Machine-learning estimates, not calculations

Interstitial vanadium diffusion in HfO₂ (hafnium dioxide) in Pca2₁ (polar orthorhombic, q=+3) was studied in estimated HSE06, where its migration barrier equals 2.58 eV.
A complex of As on the C site and a Pt_Si substitution in 4H-SiC was studied in ML-estimated HSE06, where its neutral binding energy equals 2.75 eV.